According to ML-HSE06 hybrid DFT, Tl2CaF8 (C2/m) has an estimated E_gap of 4.5 eV.

According to ML-RPBE, the (110) surface plane of Mo-Zn compound Mo3Zn (Fm-3m) has a H adsorption energy (RPBE) of -0.7 eV.

At the ML-r2SCAN+rVV10 with HSE06 band edges level, a Cu3Au (111)/β-gallia-structured Ga2O3 (100) stack shows a φ_Bn of 0.7 eV.

At the ML-r2SCAN+rVV10 level, amorphous Ge34Sb12Te41S13 (remark: a learned potential made the glass) shows a Young's modulus of 26 GPa.

At the ML-r2SCAN+rVV10 level, Zn2PAt (110) (I-42d) shows a surface energy per unit area of 0.5 J m-2.

At the ML-r2SCAN with HSE06 band edges level, the Ge (001)/ScSn2 interface (remark: this method failed a lab check) shows a φ_Bn of 0.2 eV.

At the ML-r2SCAN+rVV10 level, YCF (C2/m) shows a formation energy per atom of -2.3 eV atom⁻¹.

According to ML-HSE06 hybrid DFT, CrAsSe2S2 (C2/m) has an estimated E_gap of 0.4 eV.

According to ML-r2SCAN meta-GGA, a-Si0.9Ba0.07Zr0.03OxNy (N/(N+O) = 0.35) (remark: a learned potential made the glass) has a low-frequency dielectric constant of 6.6.

At the ML-HSE06 hybrid DFT level, a-Si0.46Y0.35Mg0.19O1.635 (remark: a learned potential made the glass) shows an estimated bandgap with tail states of 5.6 eV.

According to ML-r2SCAN+rVV10 with HSE06 band edges, a Na2Te (110)/rhombohedral BaTiO3 (11-20) junction has a VBO (Na2Te relative to BaTiO3) of 2.0 eV.

According to an ML model of a dielectric-dependent hybrid + spin-orbit coupling, SrHfO3/KTa0.5Nb0.5O3 on La0.5Y0.5Al0.5Sc0.5O3(001) (remark: this method failed a lab check) has a CBO (KTa0.5Nb0.5O3 relative to SrHfO3) of -2.7 eV.

According to ML-r2SCAN+rVV10, the calcium yttrium selenide CaY2Se4 (Cmcm) has a bulk modulus K of 59 GPa.

According to ML-r2SCAN meta-GGA, Sr2Mn2Ge3 (C2/m) has a formation energy per atom of -0.4 eV atom⁻¹.

According to ML-r2SCAN with HSE06 band edges, the AlSb (110)/Pd2Ga interface (remark: this method failed a lab check) has a φ_Bn of 0.9 eV.

At the ML-r2SCAN+rVV10 with HSE06 band edges level, R-3c AlF3(10-14) on P-3m1 SrMg2Bi2(0001), fit 2 shows a VBO (AlF3 relative to SrMg2Bi2) of -7.2 eV.